{"compound": "monoclinic La4Zr6N5", "space_group": "C2, monoclinic", "method": "ML-r²SCAN", "interband ε2 (3 eV)": 9.4}